ML estimates (not calculations)

With ML-r²SCAN, we obtain for La₂Mn₉Ge (Immm) a predicted band gap E_g of 0.00 eV.
Calculations on Sc4HfSb5 (Immm) with ML-r²SCAN yield a shear modulus G of 44.4 GPa.
With ML-r²SCAN, we obtain for NiAgO (Cmc2₁) a plasma frequency ω_p of 2.66 eV.
With ML-r²SCAN+rVV10, we obtain for SnSe (010) [Cmcm]/CrN (100) [Fm3̄m] (remark: this method failed a lab check) a work per unit area to separate the interface into two free surfaces of 0.76 J m-2.